melt-quenched amorphous 74.3ZrO2·9.3Al2O3·16.4TeO2; ML-r2SCAN+rVV10 (remark: a learned potential made the glass); ρ: 5.18 g/cm3